Q: What does ML-RPBE give for the (131) surface of La4GaCBi [Cmcm]?
A: The H adsorption energy (RPBE) is -0.75 eV.

Task: estimate the ML-RPBE result for intermetallic Cd3SnBi2Au3(100) [F-43m, no. 216].
Answer: H adsorption energy (RPBE) 0.34 eV

Task: estimate the ML-DFT-r2SCAN result for the (0001) surface of Rb2Na3AgAs2 [P63/mmc].
Answer: ΔE_H* (r2SCAN) 0.52 eV

Q: What does ML-DFT-r2SCAN give for the (011) surface of Sn3Mg5CoO9 (tin magnesium cobalt oxide) [P-1, no. 2]?
A: The ΔE_H* (r2SCAN) is 0.15 eV.

Q: What does an ML model of the study of adsorption in HSE06+D4 (starting from r²SCAN's structures) give for the (105) surface of Ba2PuO3N [Immm]?
A: The HSE06-D4 Ead of C is 3.70 eV.

Task: estimate the ML-RPBE result for intermetallic Ni3In4(0001) [R3, no. 146].
Answer: H adsorption energy (RPBE) -0.29 eV

Task: estimate the ML-RPBE result for the (11-1) surface of Zn2Be3Te5 (zinc beryllium telluride) [P-1, no. 2].
Answer: CO adsorption energy (RPBE) -0.61 eV

Q: What does ML-BEEF-vdW, on RPBE's structures give for Hf4BN3(114) [I4/mmm, no. 139]?
A: The energy of adsorption Ead of hydrogen at the BEEF-vdW level is -0.24 eV.

Task: estimate the ML-DFT-r2SCAN result for intermetallic Cr2MnFe(310) [I4cm, no. 108].
Answer: NH3 adsorption energy using the regularized-restored SCAN (r²SCAN) functional -1.03 eV

Task: estimate the ML-RPBE result for the (001) surface of Ni2GaSi (nickel gallium silicide) [Pmmn, no. 59].
Answer: H adsorption energy (RPBE) -0.14 eV

Q: What does ML-RPBE give for intermetallic NaNi28Zn22Al5(001) [C2/m, no. 12]?
A: The CO adsorption energy (RPBE) is -1.39 eV.

Task: estimate the ML model of the study of adsorption in HSE06+D4 (starting from r²SCAN's structures) result for the (110) surface of Ti5Ta5P6 (titanium tantalum phosphide) [Amm2, no. 38].
Answer: energy of adsorption of CO from the D4-corrected HSE06 hybrid functional -3.04 eV

Q: What does ML-DFT-r2SCAN give for the (0001) surface of Au2CuAs (gold copper arsenide) [P63/mmc, no. 194]?
A: The ΔE_H* (r2SCAN) is 0.12 eV.

Task: estimate the ML model of the study of adsorption in HSE06+D4 (starting from r²SCAN's structures) result for the (021) surface of Sc5Rh2 [Ibam].
Answer: HSE06-D4 Ead of O -3.73 eV

Q: What does ML-DFT-r2SCAN give for BaZr8TaGa26NaO5(001) [I4mm, no. 107]?
A: The ΔE_H* (r2SCAN) is -0.12 eV.

Q: What does an ML model of the study of adsorption in HSE06 (starting from r²SCAN+rVV10's structures) give for intermetallic NiTi(100) [Cmc21, no. 36]?
A: The HSE06-calculated hydrogen adsorption energy ΔE_H is -0.92 eV.

Task: estimate the ML-RPBE result for the (10-10) surface of Mn3Zn [P63/mmc].
Answer: N adsorption energy (RPBE) -1.09 eV

Task: estimate the ML-DFT-r2SCAN result for the (010) surface of MgMn2Mo3O12 (magnesium manganese molybdenum oxide) [P2/c, no. 13].
Answer: CO adsorption energy using the regularized-restored SCAN (r²SCAN) functional -0.40 eV

Task: estimate the ML model of the study of adsorption in HSE06+D4 (starting from r²SCAN+rVV10's structures) result for the (100) surface of Mn4(P2Se6)3 [P21/c].
Answer: energy of adsorption of CO from the D4-corrected HSE06 hybrid functional -0.20 eV

Task: estimate the ML-RPBE result for the (100) surface of CaAl6Ge2 (calcium aluminum germanide) [P4/mmm, no. 123].
Answer: H adsorption energy (RPBE) -0.07 eV

Task: estimate the ML-RPBE result for Y2Ru2Ge2C(021) [C2/m, no. 12].
Answer: CO adsorption energy (RPBE) -1.66 eV

Q: What does ML-RPBE give for the (101) surface of Sr5InSi2 (strontium indium silicide) [I4/mcm, no. 140]?
A: The H adsorption energy (RPBE) is -0.63 eV.

Q: What does ML-DFT-r2SCAN give for the (111) surface of KTi2O4 (potassium titanium oxide) [Fd-3m, no. 227]?
A: The ΔE_O* (r2SCAN) is -1.73 eV.

Q: What does ML-DFT-r2SCAN give for the (20-21) surface of Os2Al3Si (osmium aluminum silicide) [P6/mmm, no. 191]?
A: The ΔE_N* (r2SCAN) is -0.81 eV.